- InP0.9375Sb0.0625/Hg0.5Zn0.5Se on Zn0.875Cd0.125Te(001): ML-HSE06+SOC (remark: this method failed a lab check) CBO (Hg0.5Zn0.5Se − InP0.9375Sb0.0625) -0.42 eV
- Ru(0001) on Nb2C(01−12) (anti-CdI2 structure): ML-r²SCAN+rVV10 (remark: this method failed a lab check) reversible work per unit area to separate the interface into two free surfaces 4.25 J/m2